{"compound": "rutile-structured ZnF₂ (110)/Sb (0001) interface", "method": "ML-r2SCAN+rVV10 with HSE06 band edges", "E_c − E_F at the interface [eV]": 0.85}
{"compound": "Zr-terminated orthorhombic perovskite-structured CaZrO₃ (010)/Pt (001) interface", "method": "ML-r2SCAN+rVV10 with HSE06 band edges", "E_c − E_F at the interface [eV]": 3.03}
{"compound": "rock salt-structured CaO (110)/Tl (0001) interface", "method": "ML-r2SCAN+rVV10 with HSE06 band edges", "E_c − E_F at the interface [eV]": 2.03}
{"compound": "orthorhombic perovskite-structured YAlO₃ (010)/Pt (001) interface", "method": "ML-r2SCAN+rVV10 with HSE06 band edges", "E_c − E_F at the interface [eV]": 4.59}
{"compound": "C (001) (diamond type)/Ni (001) interface", "method": "ML-r2SCAN+rVV10 with HSE06 band edges", "E_c − E_F at the interface [eV]": 4.38}
{"compound": "B-type pentoxide-structured Nb₂O₅ (111)/La (111) interface", "method": "ML-r2SCAN+rVV10 with HSE06 band edges", "E_c − E_F at the interface [eV]": 0.29}
{"compound": "ZrO₂ (001) (baddeleyite type)/Mo (110) interface", "method": "ML-r2SCAN+rVV10 with HSE06 band edges", "E_c − E_F at the interface [eV]": 1.17}
{"compound": "SiC (110) (zinc blende type)/Cu₃Au (111) interface", "method": "ML-r2SCAN+rVV10 with HSE06 band edges", "E_c − E_F at the interface [eV]": 0.64}
{"compound": "CuZn(110) on Sc2Si2O7(110) (thortveitite structure)", "method": "ML-r2SCAN+rVV10 with HSE06 band edges", "E_c − E_F at the interface [eV]": 1.94}
{"compound": "Fe(110) on SrF2(111) (fluorite structure)", "method": "ML-r2SCAN+rVV10 with HSE06 band edges", "E_c − E_F at the interface [eV]": 3.06}
{"compound": "ZrO₂ (001) (baddeleyite type)/Bi (0001) interface", "method": "ML-r2SCAN+rVV10 with HSE06 band edges", "E_c − E_F at the interface [eV]": 1.41}
{"compound": "Ru(0001) on HfSiO4(101) (zircon structure)", "method": "ML-r2SCAN+rVV10 with HSE06 band edges", "E_c − E_F at the interface [eV]": 3.78}